# Machine-learning estimates

Q: What does ML-r2SCAN+rVV10 give for Y₂SiO₅ [P2₁, #4]?
A: The incompressibility is 131 GPa.

Task: estimate the ML-r2SCAN result for a-(Al₂O₃)₀.₂₉₁(HfO₂)₀.₃₂₄(SrO)₀.₃₂₄(Sc₂O₃)₀.₀₆₁ (remark: a learned potential made the glass).
Answer: DC dielectric constant 12.5

Task: estimate the ML-r2SCAN with HSE06 band edges result for the YH₂/InGaP₂ (001) interface (remark: this method failed a lab check).
Answer: Schottky barrier Φn 0.51 eV

Q: What does ML-HSE06 with spin–orbit coupling give for the InAs/In₀.₁₈₇₅Al₀.₃₁₂₅Ga₀.₅Sb heterojunction, strained to GaSb (110) (remark: this method failed a lab check)?
A: The CBO (In₀.₁₈₇₅Al₀.₃₁₂₅Ga₀.₅Sb relative to InAs) is 1.21 eV.

Task: estimate the ML-r2SCAN result for Zr₃VS₆ [P6₃22, #182].
Answer: plasma energy ħω_p 1.69 eV

Q: What does ML-r2SCAN with hybrid band edges give for the amorphous Al₀.₇Si₀.₃O₁.₆₅/MoS₂ monolayer insulator-semiconductor interface (remark: a learned potential made the glass; this method failed a lab check)?
A: The CBO (Al₀.₇Si₀.₃O₁.₆₅ relative to MoS₂) is 2.38 eV.

Q: What does ML-r2SCAN give for LuInO₃ [Ibca, #73]?
A: The ΔEf is -2.84 eV atom⁻¹.

Q: What does ML-r2SCAN+rVV10 give for a-(HfO₂)₀.₈₅₇(Al₂O₃)₀.₁₃₁(Ta₂O₅)₀.₀₁₁ (remark: a learned potential made the glass)?
A: The ΔE_form is -3.62 eV atom⁻¹.

Task: estimate the ML-r2SCAN+rVV10 result for amorphous Sn47Zn40S13 oxide (remark: a learned potential made the glass).
Answer: dens. 5.75 g cm⁻³

Q: What does ML-r2SCAN give for CaY₄GeSeO₁₂ [P1, #1]?
A: The estimated VBM–CBM gap is 3.04 eV.

Q: What does ML-r2SCAN+rVV10 on a learned potential's paths give for V_O migration in PtTi₉O₂₀ [Cmmm, #65] (ion charge: -2, path: the easiest)?
A: The migration energy barrier is 1.09 eV.

Q: What does ML-r2SCAN with HSE06 band edges give for a Mg dopant on a Cu site in Cu₂CdSnSe₂S₂ [C2, #5] (in the growth that favours it most) (remark: further charges may be stable)?
A: The formation energy for EF in the middle of the band gap is 0.37 eV.

Task: estimate the ML-r2SCAN+rVV10 result for the (110) surface of CuZn2Te3 [Imm2].
Answer: E_surf 0.48 J/m²

Task: estimate the ML-HSE06 on a learned potential's paths result for V_Ga migration in breathing pyrochlore LiGaCr₄S₈ (ion charge: 1, path: the easiest).
Answer: migration energy barrier 1.40 eV

Q: What does ML-r2SCAN+rVV10 give for a-(La₂O₃)₀.₅₆₂(HfO₂)₀.₄₃₈ (remark: a learned potential made the glass)?
A: The ΔE_form is -3.73 eV atom⁻¹.

Task: estimate the ML-r2SCAN with hybrid band edges result for the amorphous Y₀.₆Hf₀.₄O₁.₇/4H-SiC insulator-semiconductor interface (remark: a learned potential made the glass; this method failed a lab check).
Answer: CBO (Y₀.₆Hf₀.₄O₁.₇ relative to 4H-SiC) 0.36 eV